{"formula": "Be3WN4", "sg": "Pmc2_1, No. 26", "xc": "ML-r2SCAN meta-GGA", "shear modulus G [GPa]": 111}
{"formula": "LiZn4AlSb6S6", "sg": "Cmc21", "xc": "ML-GGA-PBEsol", "predicted band gap [eV]": 0.34}
{"formula": "NiAgSn2", "sg": "P-3m1", "case": "neutral Sn vacancy, Sn-rich", "xc": "ML-r2SCAN+rVV10", "formation energy E_f [eV]": 1.93}
{"formula": "trigonal Zr5Te6 (10-11) contact on cubic CdTe (110)", "xc": "ML-r2SCAN+rVV10 with HSE06 band edges", "remark": "this method failed a lab check", "n-type barrier height [eV]": 0.09}
{"formula": "Li6MgO4", "sg": "Fd-3m, No. 227", "xc": "ML-r2SCAN meta-GGA", "enthalpy of formation [eV/atom]": -2.12}
{"formula": "CsGaFe2F8", "sg": "P-1", "xc": "ML-HSE06 hybrid DFT", "predicted band gap [eV]": 3.10}
{"formula": "K2PtSe2", "sg": "Immm, No. 71", "xc": "ML-r2SCAN+rVV10", "hole effective mass [mₑ]": 1.40}
{"formula": "ordered K0.5Na0.5La4GaO", "sg": "Pmm2, No. 25", "xc": "ML-r2SCAN meta-GGA", "predicted band gap [eV]": 0.00}
{"formula": "In0.3125Al0.375Ga0.3125As/InP on Al0.875Ga0.125P(001)", "xc": "ML-HSE06 + spin-orbit coupling", "remark": "this method failed a lab check", "conduction band discontinuity ΔE_c (positive if higher in InP) [eV]": -0.28}
{"formula": "RaSr3Pb4O12", "sg": "R3m, No. 160", "case": "(11-20)-oriented surface", "xc": "ML-r2SCAN meta-GGA", "workfunction [eV]": 5.50}
{"formula": "Ra2ScAlO5", "sg": "P2_1/c, No. 14", "xc": "ML-r2SCAN meta-GGA", "effective mass of electrons [mₑ]": 0.48}
{"formula": "Nd2MoW2O12", "sg": "Pnma, No. 62", "xc": "ML-HSE06 hybrid DFT", "remark": "4f levels left out", "predicted band gap [eV]": 5.36}
{"formula": "film of MgIn on ZnO (0001)", "xc": "ML-r2SCAN with HSE06 band edges", "remark": "this method failed a lab check", "n-type barrier height [eV]": -0.26}
{"formula": "GaCrNbO6", "sg": "P42nm", "case": "(100) surface, from the bulk band edges", "xc": "ML-HSE06 hybrid DFT", "IP [eV]": 8.18}
{"formula": "CaY2ZnAg4", "sg": "Pmma, No. 51", "xc": "ML-r2SCAN meta-GGA", "ω_p [eV]": 4.14}
{"formula": "Al2GeSb2", "sg": "I4_1md, No. 109", "case": "Ge_i migration, ion charge: 3, path: the easiest", "xc": "ML-HSE06 on a learned potential's paths", "activation energy for migration [eV]": 0.51}
{"formula": "Y2CoIr3Si4", "sg": "P-4m2", "case": "Co and Ir on each other's sites, charge: 0", "xc": "ML-r2SCAN meta-GGA", "energy cost of swapping two nearby atoms [eV]": -0.15}
{"formula": "RbAlSiS4", "sg": "P2_1/c, No. 14", "xc": "ML-r2SCAN meta-GGA", "enthalpy of formation [eV/atom]": -1.25}
{"formula": "In3O4F", "sg": "Pmn2_1, No. 31", "xc": "ML-HSE06 hybrid DFT", "predicted band gap [eV]": 2.34}
{"formula": "a-Te0.57Ge0.36Sb0.07", "xc": "ML-r2SCAN+D3", "remark": "a learned potential made the glass", "per-atom formation energy [eV/atom]": 0.04}
{"formula": "C26H32N2O8", "sg": "P-1, No. 2", "xc": "ML-r2SCAN meta-GGA", "shear modulus G [GPa]": 5.6}
{"formula": "amorphous La84Ta16 oxide", "xc": "ML-r2SCAN+rVV10", "remark": "a learned potential made the glass", "density ρ [g/cm³]": 6.63}
{"formula": "CuZn (110) deposited on polar orthorhombic hafnia-type ZrO2 (110)", "xc": "ML-r2SCAN+rVV10", "remark": "this method failed a lab check", "separation work [J m-2]": 1.26}
{"formula": "a-Ta0.78W0.13Si0.09O2.52", "xc": "ML-r2SCAN+rVV10", "remark": "a learned potential made the glass", "Young's modulus [GPa]": 77}
{"formula": "Y2RhIrW2O12", "sg": "Pc, No. 7", "case": "(010)-oriented surface", "xc": "ML-r2SCAN+U", "IP [eV]": 5.42}
{"formula": "Mg (0001)/monolayer WS2", "xc": "ML-r2SCAN+rVV10", "work of separation without relaxation [J m-2]": 0.46}
{"formula": "AcNiSbS6", "sg": "C2, No. 5", "xc": "ML-r2SCAN+U", "hole effective mass [mₑ]": 2.03}
{"formula": "Ba3ScInS6", "sg": "R-3c, No. 167", "xc": "ML-r2SCAN+rVV10", "effective mass of electrons [mₑ]": 1.03}
{"formula": "amorphous silicon lanthanum oxynitride (Si0.83La0.17O1.465N0.3)", "xc": "ML-r2SCAN meta-GGA", "remark": "a learned potential made the glass", "per-atom formation energy [eV/atom]": -2.68}
{"formula": "Ag2CdSiTe2S2", "sg": "C2", "case": "(001) surface", "xc": "ML-RPBE", "RPBE-calculated hydrogen adsorption energy ΔE_H* [eV]": 1.02}
{"formula": "P21/c Pt5Se4(001) on F-43m CdTe(100)", "xc": "ML-r2SCAN+rVV10", "remark": "this method failed a lab check", "ideal work of separation (W_sep) [J m-2]": 0.70}
{"formula": "Ca2BeN2", "sg": "C2/m, No. 12", "case": "substitutional Ga on the Be site (Ga_Be)", "xc": "an ML model of the study of a defect (r2SCAN, against HSE06's band edges)", "remark": "further charges may be stable", "defect formation energy (DFE) with E_F at the center of the band gap, under defect-favoring growth conditions [eV]": 1.15}